Compound & Symmetry & Theory & Effective mass of a hole (m*$_h$) [m0] \\
\hline
CsKCeNb$_2$O$_8$ & #164 & ML-r2SCAN & 3.5 \\